Estimated by a model fitted to DFT

ML-predicted HSE06 predicts that In on Hf's site next to La on Hf's site in monoclinic HfO2 (P21/c) has an E_b for In_Hf^{0} + La_Hf^{0} -> (In_Hf–La_Hf)^{0} (positive = bound) of 1.25 eV.
surrogate HSE06 predicts that the Na–Mg complex (Na_Ga–Mg_Ga) in hexagonal gallium(III) nitride has an E_b for Fermi level in the middle of the gap (positive = bound) of -0.7 eV.